Within ML-r2SCAN with hybrid band edges, the amorphous P0.8Mg0.2O2.2/4H-SiC heterojunction (remark: a learned potential made the glass; this method failed a lab check) is found to have a CBO (P0.8Mg0.2O2.2 − 4H-SiC) of 4.42 eV.
Ga at an interstitial site (Ga_{i}) in ordered Mo0.4W0.6O3 (space group P-1, No. 2) was studied in an ML model of the study of a defect (r2SCAN, against HSE06's band edges, with one trapped carrier's self-interaction removed) (remark: further charges may be stable), where its defect formation enthalpy at mid-gap E_F under the growth conditions most favourable to the defect equals -1.93 eV.